Estimates from a network trained on simulations for possibly hypothetical materials (not calculations)

With ML-r²SCAN, we obtain for Y6Ni2Pt (P-62m) a shear elastic modulus of 17 GPa.
Calculations on NaMgF3(101) [Pnma] on TlAlF4(001) [P4/mmm] with ML-r2SCAN+rVV10 (remark: this method failed a lab check) yield a work of separation W_sep of 0.4 J/m2.
With ML-r2SCAN+rVV10 with HSE06 band edges, we obtain for BaI2(101) [Pnma] on Sr3P2O8(0001) [R-3m] a VBM of BaI2 relative to Sr3P2O8 of -0.3 eV.
With ML-RPBE, we obtain for orthorhombic Ag2Li3(131) surface (Cmcm) a CO adsorption energy (RPBE) of -0.5 eV.